compound & symmetry & case & theory & remark & result \\
\hline
glassy B$_{0.51}$Si$_{0.45}$Hf$_{0.04}$O$_{1.75}$ & - & - & ML-r²SCAN+rVV10 & a learned potential made the glass & E 40.4 GPa \\
Fe(110) on an YF$_3$(010) substrate & - & - & ML-r²SCAN+rVV10 with HSE06 band edges & - & E$_c$ − E$_F$ at the interface 3.59 eV \\
Ba(110) on BaO(001) (rock salt structure) & - & - & ML-r²SCAN+rVV10 with HSE06 band edges & - & E$_c$ − E$_F$ at the interface 0.05 eV \\
W$_2$Ru$_5$AlB$_2$ & P4/mbm, tetragonal & - & ML-DFT-r2SCAN & - & formation energy from the elements -0.40 eV/atom \\
V5Ru4Ir & Cm & - & ML-DFT-r2SCAN & - & average linear thermal expansion coefficient at 300 K 7.2 ×10⁻⁶ K⁻¹ \\
Rb$_2$CdGeTe$_4$ & C2/c, monoclinic & (001)-oriented surface & ML-r²SCAN+rVV10 & - & ionization energy 4.47 eV \\
Li$_2$Ti$_2$VN$_5$ & C2, monoclinic & - & ML-DFT-r2SCAN & - & G 98 GPa \\
Fe$_2$AlN$_3$ & P3m1, trigonal & neutral nitrogen-site vacancy, N-rich & ML-r²SCAN+rVV10 & - & formation energy E$_f$ 1.98 eV \\
glassy As$_{0.43}$Al$_{0.34}$Te$_{0.23}$ & - & - & ML-r²SCAN+rVV10 & a learned potential made the glass & energy of formation from the elements -0.31 eV/atom \\
1L-Sb$_2$Te$_3$/NiSi$_2$(111) interface & - & - & ML-r²SCAN+rVV10 & - & work of separation without relaxation 0.59 J m-2 \\
glassy Se$_{0.43}$Te$_{0.39}$Sb$_{0.18}$ & - & - & ML-r²SCAN+rVV10 & a learned potential made the glass & mass density (ρ) 5.36 g/cm³ \\
interface of NaTa$_{0.75}$Sb$_{0.25}$O$_3$ with KTa$_{0.75}$Sb$_{0.25}$O$_3$ on a (001) CaZrO$_3$ substrate & - & - & an ML model of a dielectric-dependent hybrid + SOC & this method failed a lab check & conduction-band edge of KTa$_{0.75}$Sb$_{0.25}$O$_3$ above that of NaTa$_{0.75}$Sb$_{0.25}$O$_3$ -0.28 eV \\
glassy lanthanum titanium oxynitride (La$_{0.55}$Ti$_{0.45}$O$_{1.109}$N$_{0.41}$) & - & - & ML-r²SCAN+rVV10 & a learned potential made the glass & energy of formation from the elements -3.07 eV/atom \\
AlF$_3$ & R-3c, rhombohedral & sulfur dopant on a fluorine site & ML-DFT-HSE06 & further charges may be stable & (0/-1) charge transition level above the VBM 6.66 eV \\
MnV$_2$F$_6$ & C2/m, monoclinic & - & ML-r²SCAN+U and HSE06 & - & ε(0) 5.37 \\
FrK2Cu3P2 & R-3m & - & ML-r²SCAN+rVV10 & without LO-TO splitting & highest phonon wavenumber at q = 0 (without LO–TO splitting) 374 cm^-1 \\